Machine-learning estimates, not calculations

## hexagonal YSi2 (10-11)/tetragonal TaRu (111)
surrogate r2SCAN+rVV10 results
work of separation: 3.78 J/m²

## orthorhombic Pd2B (110)/MgCu2-type ScNi2 (110)
surrogate r2SCAN+rVV10 results
work of separation: 3.78 J/m²

## I4/mmm TiAl3(101) on I4/mcm Zr2Si(211)
surrogate r2SCAN+rVV10 results
work of separation: 3.22 J/m²

## body-centered cubic Mo (100)/body-centered cubic Nb (100)
surrogate r2SCAN+rVV10 results
work of separation: 5.3 J/m²

## film of Pb (111) on PbF2 (110)
surrogate r2SCAN+rVV10 results
remark: this method failed a lab check: a work of adhesion's change between two substrates
work of separation: 0.34 J/m²

## orthorhombic Ge2ON2 (110)/monoclinic ScAl3N4 (010) [wurtzite (11-20)]
surrogate r2SCAN+rVV10 results
work of separation: 3.27 J/m²

## Pm-3m ScPd3(111) on P-3m1 MgCl2(0001)
surrogate r2SCAN+rVV10 results
remark: this method failed a lab check: work of separation
work of separation: 0.37 J/m²

## P42/mnm MoO2(101) on R-3m SrSn2As2(0001)
surrogate r2SCAN+rVV10 results
work of separation: 0.79 J/m²